* a-Ge$_{0.68}$Al$_{0.28}$Ti$_{0.04}$O$_x$N$_y$ (N/(N+O) = 0.17): ML-HSE06 hybrid DFT (remark: a learned potential made the glass) predicted electronic band gap taking tail states into account 3.8 eV